Estimates, from a fitted model

# ML-estimated temperature of fusion [K]; ML-estimated Debye temperature [kelvins]
La0.8Lu0.2As is 2298 269
MgSr (No. 63) is 910 228
K0.94Cs0.06I is 915 125
Mo0.7Rh0.3 is 2015 384
K0.65Cs0.35Cl is 940 186
Ho3B7W is 2581 581
Ga4Li2O7 is 1607 518
Eu3B5O12 (Ia-3d) is 1669 563